{"formula": "YIn11N12", "sg": "P31", "xc": "ML-r2SCAN", "ε(0)": 14}
{"formula": "ScAl2N3", "sg": "Cmc21, no. 36", "xc": "ML-r2SCAN", "ε(0)": 11}
{"formula": "Nd3GdRu2O10", "sg": "P21, no. 4", "xc": "ML-r2SCAN", "ε(0)": 21}
{"formula": "LiYGeO4", "sg": "P21/c, no. 14", "xc": "ML-r2SCAN", "ε(0)": 9}